RbLaRu₄As₄ (P4/mmm); ML-r²SCAN; universal anisotropy index A^U 1.6
Ag₂CdSnO₄ (Pmn2₁); ML-r2SCAN shifted to the HSE06 gap; estimated excess of the optical onset over the energy gap 0.15 eV
Cl₂NiP₃ (C2/c), neutral vacancy on the P sublattice; ML-r²SCAN; vacancy-induced change in total magnetic moment 0.82 μ_B
La₄Sn₇SbIr₄ (Cmmm); ML-r2SCAN+rVV10; lowest principal unscreened plasma frequency 1.9 eV